Approximate values from a learned model for materials that may not exist (not simulated directly)

an ML model of a learned potential predicts that a-Sc0.57Si0.43O1.715 has a mass density ρ_m of 3.1 g cm⁻³.
an ML model of a learned potential predicts that a-Sc0.77Si0.23O1.615 has a mass density ρ_m of 3.5 g cm⁻³.
an ML model of a learned potential gives melt-quenched amorphous 37.1Al₂O₃–60.1SiO₂–2.8La₂O₃ (mol%) a mass density ρ_m of 2.7 g cm⁻³.
an ML model of a learned potential predicts that amorphous Mg45Sb44Sc11 oxide has a mass density ρ_m of 4.1 g cm⁻³.
an ML model of a learned potential gives a-Si0.53Ta0.47O2.235 a mass density ρ_m of 4.4 g cm⁻³.
an ML model of a learned potential predicts that a-Si0.63Al0.37OxNy (N/(N+O) = 0.05) has a mass density ρ_m of 2.4 g cm⁻³.
an ML model of a learned potential gives amorphous Y52Si40Ti8 oxynitride with 17% N a mass density ρ_m of 4.2 g cm⁻³.
an ML model of a learned potential gives a-Ge14Sb19Se67 a mass density ρ_m of 4.6 g cm⁻³.
an ML model of a learned potential predicts that a-As25Se31Si14Te30 has a mass density ρ_m of 4.3 g cm⁻³.
an ML model of a learned potential gives amorphous Au54Ta43Ti3 oxide a mass density ρ_m of 5.6 g cm⁻³.
an ML model of a learned potential gives amorphous Si51Al31Mg12La6 oxide a mass density ρ_m of 2.8 g cm⁻³.
an ML model of a learned potential predicts that a-Y0.76Si0.24OxNy (N/(N+O) = 0.34) has a mass density ρ_m of 4.7 g cm⁻³.
an ML model of a learned potential gives a-Ge29Mg9Se52Te10 a mass density ρ_m of 4.3 g cm⁻³.
an ML model of a learned potential predicts that a-Si0.56Y0.44OxNy (N/(N+O) = 0.3) has a mass density ρ_m of 3.9 g cm⁻³.
an ML model of a learned potential predicts that a-Si0.77Mg0.23OxNy (N/(N+O) = 0.28) has a mass density ρ_m of 2.6 g cm⁻³.
an ML model of a learned potential predicts that a-Al0.48Si0.42Ti0.1OxNy (N/(N+O) = 0.32) has a mass density ρ_m of 2.9 g cm⁻³.
an ML model of a learned potential gives a-Si0.44Mg0.43Sc0.13OxNy (N/(N+O) = 0.06) a mass density ρ_m of 2.8 g cm⁻³.
an ML model of a learned potential gives a-Ga12Ge15Te73 a mass density ρ_m of 5.3 g cm⁻³.
an ML model of a learned potential predicts that amorphous Si77Ta23 oxynitride with 10% N has a mass density ρ_m of 3.4 g cm⁻³.
an ML model of a learned potential gives a-Ga13Sb37Se50 a mass density ρ_m of 5.3 g cm⁻³.
an ML model of a learned potential gives a-Al0.65La0.24Y0.11O1.5 a mass density ρ_m of 4.2 g cm⁻³.
an ML model of a learned potential gives amorphous S31Se69 a mass density ρ_m of 3.5 g cm⁻³.
an ML model of a learned potential gives a-Si0.94Ta0.06O2.03 a mass density ρ_m of 2.5 g cm⁻³.
an ML model of a learned potential gives amorphous Ga18Ge7Te49S26 a mass density ρ_m of 4.7 g cm⁻³.